Crystal & Space group & Method & Remark & Result \\
\hline
monoclinic Ba$_{2}$U$_{3}$O$_{11}$ (barium uranium oxide) & Cm & ML-r2SCAN+U & - & estimated band gap 2.3 eV \\
a-AlGeO$_{x}$N$_{y}$ (Al:Ge = 68:32, O:N = 88:12) & - & ML-DFT (r2SCAN) & a learned potential made the glass & formation energy -2.5 eV/atom \\